These calculated values have been blurred a little, so none is exact.

The approximate r²SCAN+rVV10 prediction for the work of separation without relaxation of the Au(111)/1L MoSSe (S side down) contact is 0.6 J m⁻².
Note on monolayer BiOCl on NbN(100): work of separation without relaxation with approximate r²SCAN+rVV10 is about 1.01 J m⁻².
Result for the a-SiO₂–Ni₃Pt interface (remark: a learned potential made the glass), approximate DFT (r2SCAN) level, ideal work of separation with unrelaxed surfaces: 0.66 J m⁻².
Here the ideal work of separation with unrelaxed surfaces for the a-HfO₂–Lu₃Pd interface (remark: a learned potential made the glass) is given by approximate DFT (r2SCAN) as about 3.5 J m⁻².
What does approximate r²SCAN+rVV10 give for the work of separation without relaxation of the ZrSiSe/1L SnO contact? about 0.2 J m⁻².
With approximate DFT (r2SCAN), the ideal work of separation with unrelaxed surfaces for crystalline Nb3HfN4 on amorphous HfO2 with 2 O/nm² between them (remark: a learned potential made the glass) is about 4.3 J m⁻².
Applied to Ir3Ru on amorphous SiO2 (remark: a learned potential made the glass), approximate DFT (r2SCAN) gives the ideal work of separation with unrelaxed surfaces as 0.65 J m⁻².
